Q: What does ML-r2SCAN+rVV10 give for ZnY4SeS2 (P2/m, #10)?
A: The daylight through a 10 nm film is 45.7 %.

Task: estimate the ML-r2SCAN result for Pt3Cu3Co26Al6Mn2 (P4/mmm, #123).
Answer: daylight through a 10 nm film 23.7 %

Task: estimate the ML-r2SCAN result for Sr3In2Al2 (C2/m).
Answer: daylight through a 10 nm film 32.9 %

Task: estimate the ML-r2SCAN result for VTi2S4 (Fd-3m).
Answer: daylight through a 10 nm film 53.7 %